Predictions of a model fitted to DFT for known or invented materials (not calculations).

Formula	Symmetry	Theory	Remark	Result
amorphous Si44Nb38Hf18 oxide	-	ML-r2SCAN	a learned potential made the glass	dielectric constant κ (static) 9.9
rhombohedral La2Tb7Am2RhBr20	R3	ML-r²SCAN+rVV10	without LO-TO splitting	highest Γ-point phonon frequency 208 cm^-1